# Output of a DFT surrogate for known or invented materials (not simulated directly)

Crystal & Symmetry & System & Method & E$_f$ [eV] \\
\hline
Mn4 O9 Sr1 & P2/c & neutral oxygen vacancy ($\mathrm{V_{O}}$), O-rich conditions & ML-r2SCAN+U & 2.3 \\
Ca1 N6 S3 Sc4 V2 & Pm & neutral nitrogen vacancy ($\mathrm{Vac_{N}}$), N-rich conditions & ML-DFT-r2SCAN & 2.3 \\